Surrogate-model predictions

ML-predicted r2SCAN+rVV10 run on orthorhombic SrSnO3(010)/δ-UO3(100) interface finished: ideal work of separation = 1.38 J m-2
ML-predicted r2SCAN+rVV10 run on zinc-blende ZnTe(100)/cubic GaN(110) interface finished: ideal work of separation = 1 J m-2
ML-predicted r2SCAN+rVV10 run on hexagonal Re(0001)/L12 VIr3(111) interface finished: ideal work of separation = 6.38 J m-2
ML-predicted r2SCAN+rVV10 run on NbSi2(11−21) (C40 type) with a Cu(111) overlayer (remark: this method has passed no lab check, and failed one on pairs that react) finished: ideal work of separation = 3.39 J m-2
ML-predicted r2SCAN+rVV10 run on hexagonal TiSe(10-10)/monoclinic Nb6C5(021) interface finished: ideal work of separation = 2.58 J m-2
ML-predicted r2SCAN+rVV10 run on cubic Sc3InN(111)/delafossite PtCoO2(0001) interface finished: ideal work of separation = 6.08 J m-2
ML-predicted r2SCAN+rVV10 run on hexagonal TaSi2(10-11)/monoclinic Ta6S(001) interface finished: ideal work of separation = 5.01 J m-2
ML-predicted r2SCAN+rVV10 run on fcc Cu(100)/orthorhombic Y3Ge4(001) interface finished: ideal work of separation = 2.26 J m-2
ML-predicted r2SCAN+rVV10 run on hexagonal WN(10-10)/tetragonal ZnGa2Se4(001) interface (remark: this method failed a lab check: work of separation) finished: ideal work of separation = 0.67 J m-2
ML-predicted r2SCAN+rVV10 run on In2O3(0001) (corundum structure) with a Cu3Au(111) overlayer (remark: this method failed a lab check: a work of adhesion's change between two substrates) finished: ideal work of separation = 2.22 J m-2
ML-predicted r2SCAN+rVV10 run on cubic MgAg(100)/cubic FeS2(100) interface (remark: this method failed a lab check: work of separation) finished: ideal work of separation = 1.5 J m-2
ML-predicted r2SCAN+rVV10 run on Pm-3m NbO(100) on I4/mcm Hf2Ge(211) finished: ideal work of separation = 2.96 J m-2
ML-predicted r2SCAN+rVV10 run on P42/mnm FeGa3(111) on P63/mmc MoSe2(0001) finished: ideal work of separation = 0.67 J m-2
ML-predicted r2SCAN+rVV10 run on tetragonal CuGaS2(101)/orthorhombic CaZrO3(001) interface finished: ideal work of separation = 0.91 J m-2
ML-predicted r2SCAN+rVV10 run on orthorhombic AuSn4(010)/tetragonal TiAl(001) interface finished: ideal work of separation = 3.57 J m-2
ML-predicted r2SCAN+rVV10 run on Si-terminated Ti3SiC2(0001) (312 MAX type) with a Pt3Sn(111) overlayer (remark: this method has passed no lab check, and failed one on pairs that react) finished: ideal work of separation = 3.66 J m-2